Surrogate-model predictions

hexagonal MoP(10$\bar{1}$1) on top of orthorhombic ZrSi$_{2}$(021) by estimated r²SCAN+rVV10 → work of separation W$_{sep}$ 3 J/m^2
tetragonal PbClF(001) on top of rhombohedral Ba$_{3}$Nb$_{2}$O$_{8}$(01$\bar{1}$2) by estimated r²SCAN+rVV10 → work of separation W$_{sep}$ 0.5 J/m^2
Pm-3m KMgF3(100) on F-43m TmNiSb(100) by estimated r²SCAN+rVV10 → work of separation W$_{sep}$ 0.7 J/m^2
I4/mmm Rb2HgO2(001) on R-3m NaHoS2(0001) by estimated r²SCAN+rVV10 → work of separation W$_{sep}$ 0.7 J/m^2
monoclinic As$_{2}$S$_{3}$(010) on top of orthorhombic BiInO$_{3}$(100) by estimated r²SCAN+rVV10 → work of separation W$_{sep}$ 0.5 J/m^2
cubic KF(100) on top of tetragonal ZrO$_{2}$(001) by estimated r²SCAN+rVV10 → work of separation W$_{sep}$ 0.4 J/m^2
hexagonal ZrB$_{2}$(11$\bar{2}$0) on top of hexagonal Co(0001) by estimated r²SCAN+rVV10 → work of separation W$_{sep}$ 4 J/m^2
cubic Sc$_{4}$C$_{3}$(110) on top of cubic Y$_{2}$Ti$_{2}$O$_{7}$(110) by estimated r²SCAN+rVV10 → work of separation W$_{sep}$ 2.1 J/m^2
tetragonal TaRu(110) on top of hexagonal AuSn(10$\bar{1}$0) by estimated r²SCAN+rVV10 → work of separation W$_{sep}$ 2.7 J/m^2
cubic LaPt$_{2}$(110) on top of tetragonal TiH$_{2}$(112) by estimated r²SCAN+rVV10 → work of separation W$_{sep}$ 2.4 J/m^2
cubic InAs(110) on top of cubic Ag$_{3}$PO$_{4}$(110) by estimated r²SCAN+rVV10 → work of separation W$_{sep}$ 1 J/m^2
cubic DyH$_{2}$(111) on top of cubic Pb(110) by estimated r²SCAN+rVV10 → work of separation W$_{sep}$ 1 J/m^2
orthorhombic W$_{2}$C(010) on top of hexagonal BaAl$_{2}$O$_{4}$(0001) by estimated r²SCAN+rVV10 (remark: this method failed a lab check: work of separation) → work of separation W$_{sep}$ 2.4 J/m^2
tetragonal TiGa$_{3}$(101) on top of hexagonal ZrTe(11$\bar{2}$0) by estimated r²SCAN+rVV10 → work of separation W$_{sep}$ 2 J/m^2
W(100) [Im$\bar{3}$m] on top of orthorhombic MoGe$_{2}$(001) by estimated r²SCAN+rVV10 → work of separation W$_{sep}$ 5.1 J/m^2
Im-3m Fe(111) on P63/mmc Be(0001) by estimated r²SCAN+rVV10 → work of separation W$_{sep}$ 4.1 J/m^2
cubic Ni(111) on top of cubic Pt(100) by estimated r²SCAN+rVV10 → work of separation W$_{sep}$ 4.4 J/m^2
cubic TiW(110) [bcc (110)] on top of cubic CoSi$_{2}$(110) by estimated r²SCAN+rVV10 → work of separation W$_{sep}$ 4.8 J/m^2
hexagonal Ni$_{3}$N(0001) on top of tetragonal WSi$_{2}$(001) by estimated r²SCAN+rVV10 → work of separation W$_{sep}$ 4.9 J/m^2
Pnma TiSi(210) on P63/mmc BaNiO3(11-20) by estimated r²SCAN+rVV10 (remark: this method failed a lab check: work of separation) → work of separation W$_{sep}$ 2.3 J/m^2
cubic Ge(111) on top of rhombohedral B$_{6}$As(0001) by estimated r²SCAN+rVV10 → work of separation W$_{sep}$ 2.5 J/m^2
orthorhombic Pt$_{2}$Ge$_{3}$(100) on top of cubic VIr$_{3}$(110) by estimated r²SCAN+rVV10 → work of separation W$_{sep}$ 4.2 J/m^2
tetragonal ZrAl$_{3}$(001) on top of cubic YbIn(110) by estimated r²SCAN+rVV10 → work of separation W$_{sep}$ 2.1 J/m^2
Pnma PdSi(011) on Fm-3m MnS(100) by estimated r²SCAN+rVV10 (remark: this method failed a lab check: work of separation) → work of separation W$_{sep}$ 1 J/m^2